Q: What does ML-HSE06+SOC give for Ga₀.₇₅In₀.₂₅Sb/In₀.₅Al₀.₅As₀.₆₂₅Sb₀.₃₇₅ on GaSb(001) (remark: this method failed a lab check)?
A: The hole barrier from the first layer into the second is 0.60 eV.

Q: What does ML-DFT (r2SCAN) give for CoSi on AlAs(001)?
A: The interface energy is 1.94 J/m².

Q: What does ML-r2SCAN+rVV10 with HSE06 band edges give for a Bi₂SiO₅(100) (Cmc2₁)/ZnSnAs₂(100) (I4̄2d) junction?
A: The valence offset (film less substrate) is -2.75 eV.

Task: estimate the ML-r2SCAN with HSE06's shift result for Ge₅₀Te₂₄S₂₆ glass (at.%) (remark: a learned potential made the glass; this method failed a lab check).
Answer: estimated Tauc gap 0.52 eV

Task: estimate the ML-DFT (r2SCAN) result for TiO₂–La₂O₃–SiO₂ glass (77.9 mol% TiO₂, 16.3 mol% La₂O₃, 5.8 mol% SiO₂) (remark: a learned potential made the glass).
Answer: formation energy -3.09 eV/atom

Task: estimate the ML-DFT (r2SCAN) result for the a-SiO₂/a-HfO₂ interface with Be–V oxide interlayer (cation ratio 50:50) (remark: a learned potential made the glass; this method failed a lab check; the HfO2 is largely crystalline).
Answer: threshold shift -0.007 V

Task: estimate the ML-r2SCAN+rVV10 with HSE06 band edges result for PtTe₂ monolayer in contact with NiTe₂ (remark: this method failed a lab check).
Answer: electron barrier 0.63 eV

Q: What does ML-r2SCAN+rVV10 give for RuAl(110)/Ta-terminated Ta₂N(0001) (remark: this method failed a lab check)?
A: The work of separation is 5.53 J/m².

Q: What does ML-RPBE give for the (101̄2) surface of Mg₂Rh₃Ga (space group P6₃/mmc, #194)?
A: The adsorption energy of H by RPBE is -0.51 eV.

Q: What does ML-DFT (r2SCAN) give for La4Ge3RuSi4 (space group Pmm2)?
A: The formation energy is -0.76 eV/atom.

Q: What does ML-r2SCAN+U give for MnFeBi3O7 (space group P-1)?
A: The shear modulus is 31.5 GPa.

Task: estimate the ML-r2SCAN+D3 result for Ge₅As₄₂Sb₁₃S₄₀ glass (at.%) (remark: a learned potential made the glass).
Answer: estimated gap without tail states 1.66 eV

Q: What does ML-DFT (r2SCAN) give for the (1 1 0) surface of Hf₂Au (space group I4/mcm, #140)?
A: The adsorption energy of H2O by r2SCAN is -1.03 eV.

Task: estimate the ML-DFT (r2SCAN) result for Zr₀.₄₄Hf₀.₄Si₀.₁₆O₀.₈₆N₀.₇₆ glass (remark: a learned potential made the glass).
Answer: static dielectric constant 23.5

Q: What does ML-r2SCAN+rVV10 give for a neutral Ca vacancy in CaCu2NiSe4 (space group P-4) (Ca-rich)?
A: The formation energy is 5.03 eV.

Task: estimate the ML-r2SCANh result for LaTeSO₆ (space group C2/m, #12).
Answer: estimated band gap 3.15 eV

Q: What does ML-r2SCAN+rVV10 with HSE06 band edges give for Pnma CaTiO3(100) on Fm-3m MgO(100)?
A: The valence offset (film less substrate) is -0.88 eV.

Task: estimate the ML-DFT (r2SCAN) result for the (101̄2) surface of Ta₄Zn₃ (space group P6/mmm, #191).
Answer: work function 4.21 eV

Task: estimate the ML-hybrid DFT (HSE06) result for the (2 1 1) surface of Mg₃Zn₇CN₈ (space group P4̄2c, #112) (from the bulk band edges).
Answer: ionization energy 4.71 eV

Task: estimate the ML-DFT (r2SCAN) result for Cu₅HfIn₂ (space group Pbam, #55).
Answer: formation energy -0.08 eV/atom

Task: estimate the ML-r2SCAN+rVV10 result for Ta₂AlC(0001) (P6₃/mmc)/Sr₂NI(0001) (R3̄m) (remark: this method failed a lab check).
Answer: work of separation 0.79 J/m²

Task: estimate the ML-r2SCAN+rVV10 result for ThS₃ in bilayer form (remark: this method failed a lab check).
Answer: work of separation 0.279 J/m²

Q: What does ML-r2SCAN with HSE06 band edges give for interstitial S in GaSiHS (space group I41/amd) (in the growth that favours it most) (remark: further charges may be stable)?
A: The formation energy with Fermi level in mid gap is 2.09 eV.

Task: estimate the ML-r2SCAN+rVV10 result for CuS₂(100) (Pa3̄)/YNiBi(110) (F4̄3m) (remark: this method failed a lab check).
Answer: work of separation 1.82 J/m²

Q: What does ML-r2SCAN+rVV10 with HSE06 band edges give for bromine at the sulfur position (Br_S) in Zn₄(P₂S₆)₃ (space group C2/m, #12) (remark: further charges may be stable)?
A: The transition level above valence band (0/-1) is 1.71 eV.

Q: What does ML-DFT (r2SCAN) give for the (0001) surface of Hf6V3Sn4C6 (space group P63/mmc)?
A: The surface energy is 0.42 J/m2.

Q: What does ML-DD-RSH-CAM give for silicon at the nitrogen position (Si_N) in WN₂ (tungsten dinitride) (space group Fd3̄m, #227) (remark: further charges may be stable)?
A: The transition level above valence band (+1/0) is 1.66 eV.

Task: estimate the ML-r2SCAN+rVV10 with HSE06 band edges result for CuAl₂(101) (I4/mcm) deposited on Ba₂TiO₄(001) (P2₁/c) (remark: this method failed a lab check).
Answer: electron barrier 2.18 eV

Q: What does ML-hybrid DFT (HSE06) give for YBe₃N₃ (space group Pc, #7)?
A: The estimated band gap is 3.10 eV.

Q: What does ML-r2SCAN+rVV10 give for Al(100) (Fm3̄m)/ScAlN₂(110) (Pmc2₁) [wurtzite (10-10)], coincidence cell 4 (remark: this method failed a lab check)?
A: The work of separation is 1.83 J/m².

Task: estimate the ML model of a learned potential result for Ge₁₉Si₈As₁₄Te₅₉ glass (at.%).
Answer: density 5.00 g/cm³

Q: What does ML-DFT (r2SCAN) give for Zn in Au at 400 K?
A: The free energy of segregation to grain boundaries is -0.18 eV.